Estimates, from a fitted model

For each compound: ML-estimated heat of formation [eV atom⁻¹]; ML-estimated thermal conductivity [W/(m K)]; ML-estimated highest optical phonon frequency [cm-1]; ML-estimated Young's modulus [GPa]; ML-estimated volume per atom [Å³]
FeCu2SnO4 (iron copper tin oxide) | -1.3 4.05 676 99 12.65
Sr-Ni compound SrNi5 | -0.09 35.6 292 148 14.46
HoAs2 (holmium arsenide) | -1.1 6.6 227 118 21.2
CsAgO2 | -0.8 2.30 648 30.8 23.0
Pr3Ru2S8Br | -1.5 1.16 394 84 21.3
Cd0.99Bi0.01O (cadmium bismuth oxide) (No. 225) | -1.3 6.9 299 129 13.01
Eu5In3 | -0.54 1.30 127 40.7 34.9
Ca0.08OZn0.92 | -1.9 9.0 587 104 12.37
Zr-Pt compound ZrPt5 | -0.64 16.2 219 251 15.89
Li-Gd compound Li2Gd | 0.00 12.9 293 23.2 25.1
KMnInF6 | -2.9 2.03 543 51 15.44
Ga-Ni-Ir compound Ga6Ni2Ir3 | -0.46 26.4 253 166 13.88
SiGeH4S2O12 | -1.7 2.18 2606 75 10.16
Ca-Ga compound Ca16Ga13 | -0.47 11.5 233 56 27.2
O3Rb3Rh | -1.4 1.11 655 34.6 21.8
La-Ti compound LaTi5 | 0.00 6.3 248 85 20.6